Surrogate-model predictions

Ba₃MgNb₂O₉(112̄0) grown on Ge(110)
functional: ML-r2SCAN+rVV10
W_sep: 1.24 J/m²

Ni₃S₂(101̄1) grown on PtP₂(100)
functional: ML-r2SCAN+rVV10
remark: this method failed a lab check: work of separation
W_sep: 1.95 J/m²

Ta₃Al₂C(100) grown on Mo₃Si(100)
functional: ML-r2SCAN+rVV10
W_sep: 5.12 J/m²

Pmc21 ScAlN2(010) [wurtzite (10-10)] on C2/c BiVO4(110)
functional: ML-r2SCAN+rVV10
W_sep: 1.94 J/m²

Pnma ZrGe(010) on P6/mmm ZrB2(11-20)
functional: ML-r2SCAN+rVV10
W_sep: 4.02 J/m²

rhombohedral Ga₂O₃(101̄1) grown on ScNbO₄(010)
functional: ML-r2SCAN+rVV10
W_sep: 1.4 J/m²

Ca(111) on a Ti-terminated TiB₂(0001) substrate
functional: ML-r2SCAN+rVV10
remark: this method has passed no lab check, and failed one on pairs that react
W_sep: 2.21 J/m²

TaN(101̄0) (P6̄m2) grown on NiB(110)
functional: ML-r2SCAN+rVV10
W_sep: 2.13 J/m²